According to ML-r²SCAN, a neutral Cd vacancy in HgCd2O3 (R-3m) (Cd-rich) has a defect formation enthalpy ΔHf of 4.9 eV.
At the ML-r²SCAN level, a neutral O vacancy in Sn2MnTeO6 (C2/c) (O-rich) shows a defect formation enthalpy ΔHf of 2.7 eV.
At the ML-r²SCAN level, a neutral Pt vacancy in Hf3PdPtCuAl2Sb (P3m1) (Pt-rich) shows a defect formation enthalpy ΔHf of 4.6 eV.
According to ML-r²SCAN+U, v_O⁰ in LiCaSbO₄ (P-42m, no. 111) (O-rich) has a defect formation enthalpy ΔHf of 3.2 eV.
At the ML-r²SCAN level, Va_In⁰ in V₂In₂C (R-3m, no. 166) (In-rich) shows a defect formation enthalpy ΔHf of 1.4 eV.
At the ML-r²SCAN level, Va_Ti⁰ in TiV₃N₄ (Pm-3m, no. 221) (Ti-rich) shows a defect formation enthalpy ΔHf of 3.7 eV.
At the ML-r²SCAN level, v_Te⁰ in GaTe (P6₃/mmc, no. 194) (Te-rich) shows a defect formation enthalpy ΔHf of 2.8 eV.
According to ML-r²SCAN, v_N⁰ in BAl₂N₃ (Cmc2₁, no. 36) (N-rich) has a defect formation enthalpy ΔHf of 5.8 eV.
At the ML-r²SCAN level, a neutral Se vacancy in Cu2ZnSeO4 (Pmn21) (Se-rich) shows a defect formation enthalpy ΔHf of 1.4 eV.
At the ML-r²SCAN+U level, v_Hf⁰ in Ac₆Hf₃Ti₈Ni₄O₃₆ (Cc, no. 9) (Hf-rich) shows a defect formation enthalpy ΔHf of 12.8 eV.
At the ML-r²SCAN level, v_O⁰ in CaZn₂RuO₅ (Imm2, no. 44) (O-rich) shows a defect formation enthalpy ΔHf of 3.4 eV.
At the ML-r²SCAN level, v_N⁰ in Sc₂TaAs₂N (P6₃/mmc, no. 194) (N-rich) shows a defect formation enthalpy ΔHf of 4.3 eV.